# Output of a DFT surrogate (not first-principles results)

ML-DFT (r2SCAN) run on Ta₂Pr₂O₇F₂ in #5 finished: valence-band separation Ev1 − Ev2 = 0.067 eV
ML-DFT (r2SCAN) run on Mg3Hf2O7 in Cmc21 finished: valence-band separation Ev1 − Ev2 = 0.001 eV
ML-DFT (r2SCAN) run on BiGeF7 in P21 finished: valence-band separation Ev1 − Ev2 = 0.534 eV
ML-r²SCAN+rVV10 run on Sb₂Se₂ICl in #156 finished: valence-band separation Ev1 − Ev2 = 0.606 eV
ML-r²SCAN+rVV10 run on Cu₂Cs₂SeS in #38 finished: valence-band separation Ev1 − Ev2 = 0.252 eV
ML-DFT (r2SCAN) run on Al₁₅BC₈S₈ in #5 finished: valence-band separation Ev1 − Ev2 = 0.024 eV
ML-r²SCAN+rVV10 run on C₁₀H₁₈Ga₂N₂O₁₂ in #5 finished: valence-band separation Ev1 − Ev2 = 0.006 eV
ML-r²SCAN+rVV10 run on Sr5In2As6 in Pbam finished: valence-band separation Ev1 − Ev2 = 0.002 eV
ML-DFT (r2SCAN) run on Ta₂ZnLiNaO₇ in #2 finished: valence-band separation Ev1 − Ev2 = 0.016 eV
ML-r²SCAN+rVV10 run on C₁₅H₁₉IN₂OS in #2 finished: valence-band separation Ev1 − Ev2 = 0.035 eV
ML-DFT (r2SCAN) run on SrB2S6 in Cmce finished: valence-band separation Ev1 − Ev2 = 0.359 eV
ML-r²SCAN+rVV10 run on H12C12BrO6 in P-6 finished: valence-band separation Ev1 − Ev2 = 0.081 eV
ML-DFT (r2SCAN) run on KRbU2O7 in P-1 finished: valence-band separation Ev1 − Ev2 = 0.156 eV
ML-DFT (r2SCAN) run on MgLi₂SiTe₄ in #31 finished: valence-band separation Ev1 − Ev2 = 0.033 eV
ML-DFT (r2SCAN) run on ordered ZnSe₀.₅S₀.₅ in #8 finished: valence-band separation Ev1 − Ev2 = 0.015 eV
ML-r²SCAN+rVV10 run on Sr₅Ta₆O₂₀ (strontium tantalum oxide) in #8 finished: valence-band separation Ev1 − Ev2 = 0.032 eV